# A fitted model's guesses for possibly hypothetical materials (not first-principles results)

Formula  Space group  Case  Theory  Formation energy E_f [eV]
Cs4FeSbO6  Amm2  neutral Fe vacancy, Fe-rich  ML-r2SCAN+U  6.89
BaIr2O5  P21/c  neutral O vacancy, O-rich  ML-DFT-r2SCAN  2.82
WSeS (tungsten sulfoselenide)  P-6m2  neutral W vacancy, W-rich  ML-r2SCAN+rVV10  5.59
GeSe2 (germanium diselenide)  I-42d  neutral Ge vacancy, Ge-rich  ML-DFT-r2SCAN  2.26
Ca2La4Sn3O4  I4/mmm  neutral Ca vacancy, Ca-rich  ML-DFT-r2SCAN  3.20
Rb6Ge10O23  Amm2  neutral Rb vacancy, Rb-rich  ML-DFT-r2SCAN  5.19
Ba3La3Ti4NbO18  R3m  neutral Ba vacancy, Ba-rich  ML-DFT-r2SCAN  9.42
Sc6Pt5  P1  neutral Sc vacancy, Sc-rich  ML-DFT-r2SCAN  2.22